# Predictions of a model fitted to DFT for materials that may not exist (not first-principles results)

1. AgS$_{2}$Cl$_{6}$F$_{2}$ [No. 2]: ML-r2SCAN+rVV10 estimated least direct gap slope with log volume 0.40 eV